Machine-learning estimates, not calculations

Formula  Case  Method  Result
4H-SiC  complex of substitutional boron on the carbon sublattice and yttrium at a carbon site  surrogate HSE06  reaction energy gain for B_C(-1) + Y_C(+2) → B_C–Y_C(+1) 1.45 eV
monoclinic HfO2  interstitial Ag atom in charge state 0  ML-predicted r2SCAN  kinetic barrier to long-range diffusion 2.1 eV
β-Ga2O3  Nb on Ga's site next to Si on Ga's site  ML-estimated HSE06  binding energy (positive if they attract) (Fermi level at the conduction band's bottom) 0.01 eV
alpha-Al2O3  K_Al substitutional defect with a single Ge atom replacing Al as its nearest neighbour  ML-estimated HSE06  binding energy for E_F pinned at the conduction band's bottom -1.03 eV